Q: What does ML-r2SCAN+rVV10 give for B3SbP2 [Cc]?
A: The B0 is 147 GPa.

Q: What does ML-r2SCAN+rVV10 give for the tetragonal Ba2ZnN2 (101)/tetragonal Mo3B2 (100) interface (remark: this method failed a lab check)?
A: The work per unit area to separate the interface into two free surfaces is 2.55 J/m².

Q: What does ML-r2SCAN+rVV10 give for monolayer GaSe/TiC (100)?
A: The rigid work of separation is 0.40 J/m².

Q: What does ML-DFT-r2SCAN give for the zinc–magnesium anti-site defect pair in MgZn3S4 [P1] (charge: 0)?
A: The close anti-site pair energy is -0.10 eV.

Q: What does ML-r2SCAN+rVV10 give for amorphous W0.51Si0.49 (ρ = 2.896 g/cm³) (remark: a learned potential made the glass)?
A: The formation energy per atom (E_form) is 0.31 eV/atom.

Q: What does ML-DFT-r2SCAN give for the (10-12) surface of YMg2In [P-3m1]?
A: The work function is 3.71 eV.

Q: What does ML-DFT-HSE06 give for amorphous Ge0.05As0.18Sb0.23S0.54 (remark: a learned potential made the glass)?
A: The predicted Eg (without band tails) is 2.35 eV.

Q: What does ML-DFT-r2SCAN give for Sc2GeO5 [I4_1/amd] (remark: without LO-TO splitting)?
A: The highest Γ-point phonon frequency is 842 cm^-1.